These notes report only estimates from a machine-learned model of what the named methods would give, not calculations or measurements. Some random noise has been added.

In ML-predicted HSE06, the pair binding energy associated with Si2N2O in which a vacancy left by a missing O atom has captured interstitial Zn (remark: all defects neutral) is 2.2 eV.
The short answer is that the ML-predicted HSE06 pair dissociation energy (energy needed to split the neutral pair into isolated neutral defects) for the Au-on-Ce substitution adjacent to one Sc atom in an interstitial position in CeO2 (Fm-3m) is about 5.0 eV.
Result for Se substituting for Ge in the interfacial region of Na/Ge(110) (remark: an idealized interface), ML-predicted r2SCAN level, segregation energy per dopant atom: about -3.8 eV.
We report the ML-predicted r2SCAN segregation energy (energy change on moving the dopant from inside the semiconductor to its most stable interface site) for substitutional Ga on the Si site sitting between the ScSi film and the Si(111) surface (remark: an idealized interface) as -0.8 eV.
The entry for Y2O3 (Ia-3) containing the Ti-on-Y substitution and Cu at a site normally held by Y as nearest neighbours records the ML-predicted HSE06 association energy (energy released on pairing, with all species neutral) as 4.5 eV.
Question: For Mg occupying one In site paired with an interstitial Al atom at nearest-neighbour distance in bixbyite In2O3, what is the defect binding energy (pair and separate parts all uncharged, positive means bound) in ML-predicted HSE06? Answer: 3.8 eV.
Note on the nearest-neighbour pair of the N-on-S substitution and the O_S substitutional defect in bulk 2H-MoS2 (remark: all defects neutral): pair binding energy with ML-predicted HSE06 is about 0.10 eV.
With ML-predicted r2SCAN+rVV10, the relaxed separation energy per unit area for the Pd(001)/rutile-type SnO2(110) junction incorporating Cl at a dose of 5.8e14 cm^-2 (remark: this method failed a lab check: a work of adhesion's change between two substrates) is 0.80 J/m².
For a vacancy whose nearest neighbours include three Ga in Ge with interstitial Ag attached, the ML-predicted HSE06 capture energy (drop in energy on adding one neutral interstitial to the neutral cluster) is 3.5 eV.
The defect binding energy (pair and separate parts all uncharged, positive means bound) that ML-predicted HSE06 assigns to Si with an interstitial N atom sitting right next to the W_i defect is 1.9 eV.
Going by ML-predicted HSE06, the neutral complex binding energy for an interstitial S atom and P at a site normally held by Ge side by side in SiGe, ordered as zinc blende (the real alloy is random) should be 0.71 eV.
The ML-predicted r2SCAN value of the dopant segregation energy (best interface site relative to the semiconductor interior, negative if the interface is preferred) for an extra Mn atom between lattice sites at the plane of contact between ZrGe2 and SiGe(001) (remark: an idealized interface) is -1.9 eV.
